GaAs0.25Sb0.75/Hg0.0625Cd0.9375S on GaSb(110) by ML-HSE06 with spin–orbit coupling (remark: this method failed a lab check) → Ev(GaAs0.25Sb0.75) - Ev(Hg0.0625Cd0.9375S) 1.7 eV
amorphous zirconium hafnium silicon oxynitride (Hf/(Zr+Hf+Si) = 0.3, Si/(Zr+Hf+Si) = 0.11, N/(N+O) = 0.36) by ML-r2SCAN meta-GGA (remark: a learned potential made the glass) → dielectric constant κ (static) 24
amorphous Ta0.51La0.49 alloy by ML-r2SCAN meta-GGA (remark: a learned potential made the glass) → energy of formation from the elements 0.3 eV per atom
MgNb2InAg3Au8 in Cmmm by ML-r2SCAN meta-GGA → plasma energy ħω_p 4.6 eV